1. AgF6Mn2Rb (C2/c): ML-r²SCAN + spin-orbit coupling r2SCAN gap with the coupling 2.21 eV
2. SSe6Zr (Pnma): ML-r²SCAN + spin-orbit coupling r2SCAN gap with the coupling 0.67 eV